Estimates, from a fitted model

Columns: ML-estimated bandgap [electron volts]; ML-estimated bulk modulus B [GPa]; ML-estimated Debye temperature θ_D [K]; ML-estimated volume per atom [Å³]
MgVY2O6 is 1.61, 159, 540, 11.26
tetragonal V4CaLi2O12 (P4/nbm) is 2.84, 50, 420, 13.25
Hg3PBrO4 is 2.99, 58, 180, 16.96
Li3Pr3P4W6O34 is 3.96, 95, 380, 12.68
W3TiMgO12 is 3.28, 104, 390, 13.71
Cs0.7Rb0.3CdCl3 is 4.95, 24.7, 190, 28.9
Ga2Be3O18Si6 is 8.19, 173, 730, 11.71
BiAgO2 is 2.15, 63, 190, 17.52
LuP3Se3O12 is 4.95, 42.4, 330, 14.23
Ag2Hg3Ge2S8 is 2.03, 41.9, 190, 23.1
Ag3LaK2Te4 is 1.49, 29.7, 160, 30.9
FeBi(TeO3)3 is 2.43, 56, 270, 14.87
Bi2La8S15 is 1.66, 67, 270, 24.6
NdGa3S6 is 2.67, 58, 290, 21.5
KSmTe2 is 2.19, 28.6, 180, 36.3
Ag1.9Rb0.1MoO4 is 3.36, 68, 190, 14.66
Ba2SrSb2 is 1.38, 26.8, 160, 42.5
triclinic KLi4Nb0.94V0.06O5 (P-1) is 4.38, 69, 530, 11.21
Li1.9Ag0.1CdSnS4 is 2.74, 41.7, 270, 22.6
Rb3B3Se10 is 2.33, 16.0, 160, 26.8
MgBaS2 is 3.83, 51, 300, 25.4
GaAgSi2.6Hf0.4Se8 is 2.18, 34.9, 200, 24.9
Os3PS4 is 1.86, 186, 360, 15.51
LiGeB3O7 is 6.23, 87, 650, 9.70
CdBiCs is 0.10, 17.2, 120, 40.3
Sr3Ta2S8 is 1.58, 58, 250, 23.2
Zn0.99Ga0.01As0.05Se0.95 is 2.43, 63, 280, 22.7
HfAg2SnSe4 is 0.92, 48.7, 170, 24.2
DyGa3S6 is 2.77, 54, 290, 21.5
SrZnSnSe4 is 2.13, 32.1, 200, 28.2
SnNF is 2.63, 120, 410, 13.29
Rb0.8Cs0.2SbS2 is 2.17, 16.3, 160, 30.7